The numbers that follow are not calculations or measurements: all are machine-learned estimates of what the specified method would give. Some random noise has been added.

Question: For Na on Ge's site next to interstitial vanadium in zinc-blende SiGe (F-43m, an ordered alloy), what is the binding energy (positive if they attract) (between neutral defects) in ML-estimated HSE06? Answer: 2.5 eV.
Using ML-estimated r2SCAN, we find that the best-site segregation energy (interface minus semiconductor interior) for one Ru atom in an interstitial position located at the Si (110)/V3Si boundary (remark: an idealized interface) is -2.39 eV.
Turning to a single C atom replacing Si at the plane of contact between alpha-FeSi2 (tetragonal) and SiGe (100) (remark: an idealized interface), the ML-estimated r2SCAN segregation energy (negative when the best interface site is more stable than a site inside the semiconductor) amounts to 0.22 eV.
In ML-estimated r2SCAN+rVV10, the relaxed separation work associated with Ir (111)/CaWO4 (001) with Cl at a coverage of 0.62 ML between film and substrate (remark: this method failed a lab check: a work of adhesion's change between two substrates) is 0.4 J/m^2.
In the ML-estimated HSE06 description of As_Te–Zr_i in zincblende zinc telluride, the E_bind (> 0 is attractive) for neutral pair from neutral constituents is 2.67 eV.
The work of separation (relaxed, with the impurity staying on whichever surface gives the lower energy) for the AgMg (110)/N-terminated Ta2N (11-21) boundary decorated with 3.9 Si atoms per square nanometre (remark: not checked against measurements), according to ML-estimated r2SCAN, is 1.6 J/m^2.
In this work, the E_bind (neutral defects, > 0 is attractive) for an Ag-on-Si substitution next to Pd in an interstitial position in zincblende Si0.5Ge0.5 (ordered mixed crystal) at the ML-estimated HSE06 level is about 1.71 eV.
Property: total cluster binding energy; system: a single AsTe3V defect in diamond-cubic Ge (Fd-3m) (remark: all defects neutral); ML-estimated HSE06 value: about 8.1 eV.
The ML-estimated HSE06 number for the Eb for neutral defects (positive = bound) of a scandium–arsenic defect pair (Sc_Cd–As_Te) in CdTe (cadmium telluride) is about 1.4 eV.
According to ML-estimated HSE06, the binding energy of the complex for neutral defects (isolated defects minus complex) for a pair made of substitutional H on the N site and substitutional Si on the N site in GaN (gallium nitride) equals 1.50 eV.
The work of separation (relaxed, with the impurity staying on whichever surface gives the lower energy) for Tl (0001) in contact with O-terminated PtCoO2 (0001) across an interface containing F at 9.0 atoms per nm² (remark: this method has passed no lab check, and failed one on pairs that react), according to ML-estimated r2SCAN+rVV10, is 2.16 J/m^2.
In this work, the association energy for neutral pair from neutral constituents (isolated defects minus complex) for a complex of Pd in an interstitial position and Bi replacing Al in rhombohedral lanthanum aluminum oxide (R-3c) at the ML-estimated HSE06 level is 1.95 eV.
ML-estimated HSE06 binding energy E_b (positive = bound) for neutral pair from neutral constituents for a complex of calcium on a lattice site and ruthenium on a lattice site in Si-I: 1.79 eV.
For the TiN (001)-on-Al-terminated Ti2AlC (0001) interface carrying 1.1e15 S atoms per square centimetre (remark: this method has passed no lab check, and failed one on pairs that react), the work of separation (relaxed, with the impurity staying on whichever surface gives the lower energy) at the ML-estimated r2SCAN+rVV10 level of theory is about 1.3 J/m^2.
The value we adopt for the ML-estimated HSE06 total binding energy (energy released on assembling the neutral cluster from isolated neutral defects) of the SnAl2V cluster in diamond-cubic Ge is 1.65 eV.
With exchange and correlation described by ML-estimated HSE06, the binding energy (energy released on pairing) for neutral pair from neutral constituents for a pair made of a Mn interstitial defect and a Ti vacancy in rutile TiO$_{2}$ (#136) is about 7.1 eV.
With the ML-estimated r2SCAN functional, the work of adhesion (energy per area to part the interface into relaxed surfaces, leaving the impurity where the energy is lower) for the Ni (111)/AlF3 (11-20) boundary decorated with 7.2e14 Zr atoms per square centimetre (remark: not checked against measurements) works out to 1.0 J/m^2.
The ML-estimated r2SCAN functional places the relaxed work of adhesion for W (110) deposited over Ti at a coverage of 0.75 ML on LaOBr (001) (remark: not checked against measurements) at 0.75 J/m^2.
